| formula | symmetry | case | theory | remark | result |
|---|---|---|---|---|---|
| Pnma La2TiO5(001) on Pnma Ca2SiO4(100) | - | - | ML-r2SCAN+rVV10 with HSE06 band edges | - | hole barrier from the film into the substrate 0.22 eV |
| amorphous Al₂O₃–HfO₂–Ta₂O₅ (66.9 mol% Al₂O₃, 30.5 mol% HfO₂, 2.5 mol% Ta₂O₅) | - | - | ML-r2SCAN+rVV10 | a learned potential made the glass | formation energy -3.32 eV atom⁻¹ |
| monoclinic indium aluminum arsenide InAl₂As₃ | Cc, #9 | Sn replacing In (Sn(In)) | ML-r2SCAN+rVV10 with HSE06 band edges | further charges may be stable | ε(1+/0) − E_v 1.85 eV |
| orthorhombic CsSmSiS₄ | P2₁2₁2₁, #19 | N replacing S (N(S)), growth conditions most conducive to defect formation | ML-r2SCAN+rVV10 with HSE06 band edges | further charges may be stable | energy of defect formation with the Fermi level at the gap centre 1.85 eV |
| VRuAs | F-43m | Te on As's site | ML-r2SCAN with HSE06 band edges | further charges may be stable | ε(1+/0) − E_v 1.16 eV |
| hexagonal LaPd₃Zn₂ intermetallic | P6/mmm, #191 | - | ML-r²SCAN | - | K_0 123 GPa |
| Zn(NO3)2 | I-42d | - | ML-HSE06 | - | estimated VBM–CBM gap 5.38 eV |
| monoclinic cadmium ruthenium oxide Cd₆RuO₈ | C2/m, #12 | - | ML-r2SCAN+U | - | estimated VBM–CBM gap 0.07 eV |
| 3C-SiC–amorphous SiTiS₄ interface | - | - | ML-r2SCAN with hybrid band edges | a learned potential made the glass; this method failed a lab check | conduction band offset (barrier for electrons) 1.40 eV |
| R-3 CrCl3(0001) on Fm-3m Li2O(111) | - | - | ML-r2SCAN+rVV10 with HSE06 band edges | - | hole barrier from the film into the substrate -2.22 eV |
| orthorhombic Ba₃Cu₂Ge₆S | Cmmm, #65 | (0 1 0) facet | ML-PBEsol | - | WF 2.46 eV |
| tetragonal gadolinium zirconium rhenium oxide GdZr₆ReO₁₆ | I422, #97 | Re_Gd + Gd_Re antisite pair, charge: 0 | ML-r2SCAN+U | - | formation energy of a close antisite pair 2.97 eV |